At the ML-DD-RSH-CAM level, the N_O defect in Ca₄RhTaO₈ [#65] (remark: further charges may be stable) shows a transition level above valence band (+1/0) of 1.3 eV.
At the ML-r²SCAN with HSE06's shift level, a-Pb₀.₇₂Al₀.₂Ti₀.₀₈O₁.₁₈ (remark: a learned potential made the glass; this method failed a lab check) shows an estimated Tauc gap of 2.9 eV.